Machine-learning estimates, not calculations

Crystal & Space group & Case & Theory & Remark & Trap level E_t − E_v (2-/3-) [eV] \\
\hline
monoclinic hafnium dioxide & P2₁/c & lithium substitutional on hafnium complexed with a tungsten substitutional on hafnium & ML-estimated HSE06 hybrid DFT & shallow levels aren't counted & 4.28 \\